Wherever a method is named below, the value is a machine-learned estimate of what it would give, not a calculation or measurement. Some random noise has been added.

Evaluating the interstitial binding energy (relative to the existing neutral cluster and a distant neutral interstitial, positive if bound) for the defect in germanium made by adding an interstitial Ti atom to the vacancy-dopant cluster C4V with ML-predicted HSE06 gives 5.4 eV.
The ML-predicted HSE06 data give the interstitial detachment energy (cost of moving the added interstitial far from the cluster, all species neutral) for Ge containing an interstitial Zn atom attached to a complex of one vacancy and three B on adjoining lattice sites as 4.4 eV.
According to ML-predicted HSE06, the pair binding strength (energy by which the neutral pair lies below its separate neutral constituents) for the 1NN complex of an empty Sr lattice site with interstitial Co in SrTiO3 equals 4.6 eV.
Here the defect-pair binding energy for the first-neighbour pair formed by substitutional C on the O site and the Li_i defect in BeO (remark: all defects neutral) is given by ML-predicted HSE06 as 4.8 eV.
Applied to the Be3GeV complex in Si (Fd-3m), ML-predicted HSE06 gives the total binding energy (neutral cluster relative to all its separate neutral parts, positive if bound) as 5.0 eV.
In the case of substitutional Al on the Ge site in the interfacial region of Cr/Ge(111) (remark: an idealized interface), the minimum segregation energy (interface minus semiconductor interior, at the most favourable site) from ML-predicted r2SCAN is about -0.7 eV.
This section concerns Sr at a site normally held by W with interstitial Zn as its nearest neighbour in bulk 2H-WS2, whose neutral-pair binding energy in ML-predicted HSE06 is 2.4 eV.
Checked the ML-predicted HSE06 pair stabilization energy (energy saved by combining two neutral defects into a neutral complex) for a defect pair in Si with a substitutional Pt atom next to the Br-on-Si substitution and got about 2.08 eV.
